# A fitted model's guesses (not calculations)

ML-r²SCAN+rVV10 gives an Ir(111)/rutile-structured IrO₂(110) stack (remark: this method failed a lab check) a work of separation of 2.37 J m⁻². ML-r²SCAN+rVV10 predicts that a La(001)/FeSi-structured RhSi(001) stack (remark: this method failed a lab check) has a work of separation of 3.09 J m⁻². ML-r²SCAN+rVV10 gives Al(111) on LaScO3(100) (orthorhombic perovskite structure) (remark: this method failed a lab check) a work of separation of 1.28 J m⁻². ML-r²SCAN+rVV10 predicts that Pt(111) on Zr-ended Zr2SnC(0001) (211 MAX structure) (remark: this method failed a lab check) has a work of separation of 5.87 J m⁻². ML-r²SCAN+rVV10 gives Zn(0001) on NiGe(011) (MnP structure) (remark: this method failed a lab check) a work of separation of 1.55 J m⁻². ML-r²SCAN+rVV10 predicts that Ni(001) on Ga2O3(100) (β-gallia structure) (remark: this method failed a lab check) has a work of separation of 1.24 J m⁻². ML-r²SCAN+rVV10 predicts that a Rh(111)/antifluorite-structured Li₂O(111) stack (remark: this method failed a lab check) has a work of separation of 0.78 J m⁻². ML-r²SCAN+rVV10 predicts that Cu(001) on LaGaO3(120) (orthorhombic perovskite structure) (remark: this method failed a lab check) has a work of separation of 1.22 J m⁻².